Machine-learning estimates, not calculations

ML-estimated r2SCAN+rVV10 gives γ′-Cu3Al(100) on L12 VRh3(111) a W_sep of 4.53 J/m2. ML-estimated r2SCAN+rVV10 predicts that tetragonal BaNb4O6(100) on cubic TlBr(110) (remark: this method failed a lab check: work of separation) has a W_sep of 0.92 J/m2. ML-estimated r2SCAN+rVV10 gives cubic SrPd2(100) on cubic PbTiO3(100) (remark: this method failed a lab check: work of separation) a W_sep of 1.82 J/m2. ML-estimated r2SCAN+rVV10 predicts that hexagonal Tc(10-11) on tetragonal WSi2(101) has a W_sep of 4.77 J/m2. ML-estimated r2SCAN+rVV10 predicts that Pnma SrRuO3(010) on Fm-3m RaF2(111) (remark: this method failed a lab check: work of separation) has a W_sep of 1.81 J/m2. ML-estimated r2SCAN+rVV10 predicts that orthorhombic Ag2BaSnSe4(010) on orthorhombic SrCaSi(001) has a W_sep of 1.32 J/m2. ML-estimated r2SCAN+rVV10 gives hexagonal Nd(0001) on tetragonal Ta2Si(101) a W_sep of 2.95 J/m2. ML-estimated r2SCAN+rVV10 gives cubic MgAl2O4(110) on cubic LiBr(110) a W_sep of 0.92 J/m2.